| formula | space group | case | method | remark | result |
|---|---|---|---|---|---|
| Bi(0001)/BeAl2O4(100) interface | - | - | ML-r2SCAN+rVV10 | this method failed a lab check | interfacial cleavage energy 0.57 J/m2 |
| CaF32Ni3Y8 | C2/m | V_{Ca} (q = 0) defect, Ca-rich chemical potentials | ML-r2SCAN+U | - | formation enthalpy 12.29 eV |
| Ca28La42Mg5Sn5 | P4/mmm | - | ML-r²SCAN | - | electron-phonon resistivity at 300 K 163 μΩ·cm |
| Cs3GaK2Sn8Tl3 | P21 | - | ML-r²SCAN | - | effective mass of electrons 0.81 m_0 |
| AlxGa1−xAs (x = 0.125)–GaAs heterointerface on InP(001) | - | - | ML-HSE06 + SOC | this method failed a lab check | valence band step from GaAs to Al0.125Ga0.875As -0.07 eV |
| cubic BaF2(110)/cubic LiI(110) interface | - | - | ML-r2SCAN+rVV10 with HSE06 band edges | - | valence band step from LiI to BaF2 -4.03 eV |
| CaNO2Ta | I4/mcm | - | ML-r²SCAN | - | effective mass of electrons 0.43 m_0 |
| Be5N4Zn(10-10) surface | P3m1 | - | ML-r²SCAN | - | ionization potential (IP) 4.61 eV |
| Pb(001) on V2O5(001) (shcherbinaite structure) | - | - | ML-r2SCAN+rVV10 | this method failed a lab check | interfacial cleavage energy 0.72 J/m2 |
| TiTaBi | P4/nmm | - | ML-r²SCAN | - | B_0 48.1 GPa |
| Ba3Au–a-Al2O3 interface, with 2 O/nm² at the interface | - | - | ML-r²SCAN | a learned potential made the glass | unrelaxed W_sep 2.25 J/m2 |
| amorphous Si0.6Al0.31B0.05Y0.04O0.808N0.661 | - | - | ML-r2SCAN+rVV10 | a learned potential made the glass | mass per unit volume 2.95 g/cm^3 |